ML-r2SCAN predicts that Sr3SiRuWO10 (P312, no. 149) has a highest lattice vibrational frequency of 954 cm⁻¹.